{"formula": "Sr0.5Pb0.5HfO3/strontium titanate heterostructure, (001) orientation, at the in-plane lattice constant of KTaO3", "xc": "an ML model of a dielectric-dependent hybrid + SOC", "remark": "this method failed a lab check", "Ev(Sr0.5Pb0.5HfO3) - Ev(SrTiO3) [eV]": 0.51}
{"formula": "CaNi2Sn", "sg": "Fm-3m", "case": "(551) surface plane", "xc": "an ML model of the study of adsorption in HSE06+D4 (starting from r2SCAN's structures)", "adsorption energy of oxygen from HSE06 with the D4 dispersion correction [eV]": -1.11}
{"formula": "amorphous Si74Hf26 oxide", "xc": "ML-r2SCAN+rVV10", "remark": "a learned potential made the glass", "formation energy per atom [eV per atom]": -3.12}
{"formula": "Cs14KReW4O22", "sg": "I-4", "xc": "ML-r²SCAN", "electron effective mass [m_e]": 2.33}
{"formula": "Ra3CO5", "sg": "I4/mcm", "xc": "ML-r²SCAN", "compression modulus [GPa]": 66}
{"formula": "Pd impurity in Ir at T = 750 K", "xc": "ML-r²SCAN", "GB segregation free energy [eV]": -0.33}
{"formula": "amorphous Sc0.7Ce0.3O1.65 deposited on gallium nitride", "xc": "ML-r2SCAN with hybrid band edges", "remark": "a learned potential made the glass; this method failed a lab check", "conduction band offset (Sc0.7Ce0.3O1.65 relative to GaN) [eV]": 1.03}
{"formula": "Ba6AgIn2N", "sg": "P2_1/c", "case": "(10-1) surface plane", "xc": "ML-r²SCAN", "work function φ [eV]": 2.37}